Read every value below as a machine-learned estimate of what the stated method would give, not as a calculation or measurement. Some random noise has been added.

We consider aluminum on a host lattice site at the SiGe(110) face beneath a layer of Sc3Si5 (AlB2 type with ordered vacancies) (remark: an idealized interface), for which the ML-predicted DFT-r2SCAN segregation energy (dopant energy at the best interface site minus that inside the semiconductor) is about -0.33 eV.
If ML-predicted r²SCAN+rVV10 is used for the interface between Sn(100) and C54-type TiSi2(010) containing an amount of fluorine equivalent to 0.50 ML (remark: this method has passed no lab check, and failed one on pairs that react), the resulting work of separation after relaxation is 0.8 J/m^2.
The ML-predicted DFT-HSE06 result for the binding energy Eb (energy cost of separating the pair) for neutral pair from neutral constituents of Mo at an interstitial site complexed with vanadium at an interstitial site in Si is 1.15 eV.
For a system consisting of the Pb(001)/Ti2N(111) interface with boron at a coverage of 1 ML (remark: not checked against measurements), the ML-predicted DFT-r2SCAN relaxed film-substrate work of separation is 1.35 J/m^2.
If you need the binding energy (positive if they attract) (between neutral defects) for Nb at an interstitial site next to H substituting for O (Nb_i–H_O) in tetragonal SnO, ML-predicted DFT-HSE06 gives 0.79 eV.
Estimated binding energy (positive if they attract) (between neutral defects) for an arsenic–nitrogen defect pair (As_F–N_F) in cubic CaF2 (ML-predicted DFT-HSE06): about 4.19 eV.
Method: ML-predicted DFT-HSE06; property: pair binding energy (neutral charge states, negative if unbound); structure: one vanadium atom adsorbed on the sheet and oxygen on the Se sublattice on neighbouring sites in 1L MoSe2; value: 0.5 eV.
The predicted pair binding energy (neutral defects, isolated defects minus complex) for the C_Ge–N_i center in zinc-blende Si0.5Ge0.5 (ordered alloy), using ML-predicted DFT-HSE06, is 1.3 eV.
In ML-predicted DFT-HSE06, the binding energy (neutral defects, > 0 is attractive) associated with a H atom occupying an O lattice site neighboring an interstitial W atom (H(O)–W(i)) in theta-Al2O3 is about 1.7 eV.
In ML-predicted DFT-r2SCAN, the segregation energy per atom (most stable interface position minus a position inside the semiconductor) associated with one germanium atom in place of a host Si atom at the VCoSi/Si(111) interface (remark: an idealized interface) is about -0.2 eV.
With ML-predicted DFT-HSE06, the pairing energy (neutral pair from neutral constituents, energy cost of separating the pair) for the zirconium–zinc complex (Zr_i–Zn_i) in HfSiO4 (hafnium silicate) (I41/amd) is about 0.0 eV.
Property: binding energy E_b (positive = bound) for neutral pair from neutral constituents; system: Sn on the Mo site paired with Br on the S site in molybdenite (molybdenum disulfide) (P63/mmc); ML-predicted DFT-HSE06 value: about 1.48 eV.
